Machine-learning estimates, not calculations

surrogate HSE06 run on o-HfO2 (Pca21), W on the Hf sublattice adjacent to Y substituting for Hf (remark: shallow levels aren't counted) finished: transition level above valence band (-4/-5) = 5.52 eV